* Sr2BaZnO in P4/mmm: ML-r²SCAN+rVV10 absorption of a small sphere in water (400 to 700 nm) 31.8 μm²/μm³